Ti2V5W5 (P2/m) / ML-r2SCAN (remark: without LO-TO splitting) / highest Γ-point phonon frequency: 338 cm^-1
HfAu<sub>2</sub>S<sub>3</sub> (Pm) / ML-r2SCAN+rVV10 (remark: without LO-TO splitting) / highest Γ-point phonon frequency: 392 cm^-1